These calculated values have been blurred a little, so none is exact.

Checked the approximate HSE06 3D migration barrier for Au interstitial migration in tetragonal STO (#140, q = +3) (remark: r2SCAN's barrier changed by -0.31 eV from the smaller supercell to the larger, so it may not be converged in the cell's size) and got about 2.77 eV.
The predicted migration energy in the (0 0 1) plane for Na migration by the interstitial mechanism in SnO (P4/nmm, tetragonal, charge +1), using approximate HSE06, is about 0.0 eV.
According to approximate HSE06, the migration barrier along [1 0 1] for W interstitial migration in monoclinic zirconium dioxide (#14, q = +2) equals about 3.0 eV.
What does approximate r2SCAN give for the migration energy in the (0 0 1) plane of Fe migration by the vacancy mechanism in GaN (P63mc, wurtzite, on Ga's site, paired with a vacancy of Ga, charge -3, unpaired electrons: 5)? about 1.9 eV.
Approximate HSE06 migration barrier along [1 1 0] for migration of the Sr(Ge)–V(Ge) pair in rutile germania (#136, q = -6) (remark: The guest and the vacancy have formal charges of one sign, so they may repel, and be kept together only by the definition): 2.3 eV.
Based on approximate HSE06, the 3D migration barrier for Zn migration by the interstitial mechanism in BAs (F-43m, zinc-blende, charge 0) (remark: In r2SCAN a form with the displaced host atom further from the guest, or the host further rearranged, lies up to 0.3 eV below the lowest compact form) is estimated at about 1.03 eV.
The approximate HSE06 functional places the 3D migration barrier for F interstitial migration in anatase titania (#141, q = -1) at 0.49 eV.
The approximate r2SCAN number for the 3D migration barrier of S migration by the interstitial mechanism in GaP (F-43m, zinc-blende, charge 0) is about 0.81 eV.
The approximate HSE06 data give the migration barrier along [0 0 1] for vanadium migration by the interstitial mechanism in Ga2O3 (C2/m, β-phase, charge +3, unpaired electrons: 2) (remark: In r2SCAN a form with the displaced host atom further from the guest, or the host further rearranged, lies up to 0.2 eV below the lowest compact form) as about 0.7 eV.
Estimated 3D migration barrier for migration of the N(O)–V(O) pair in tetragonal STO (#140, q = +1) (remark: The test that the top is a first-order saddle didn't settle) (approximate r2SCAN): 1.8 eV.
For the 3D migration barrier for Ga interstitial migration in bixbyite yttria (#206, q = +3), the approximate r2SCAN value is about 1.4 eV.
In approximate HSE06, the migration barrier along [0 1 0] associated with As migration by the interstitial mechanism in Ga2O3 (C2/m, β-phase, charge +3) is 0.45 eV.
The approximate r2SCAN value of the 3D migration barrier for Mn interstitial migration in tetragonal STO (#140, q = +3, unpaired electrons: 4) is about 1.21 eV.
The short answer is that the approximate r2SCAN 3D migration barrier for Mn migration by the interstitial mechanism in Y2O3 (Ia-3, bixbyite, charge +2, unpaired electrons: 5) is about 0.8 eV.
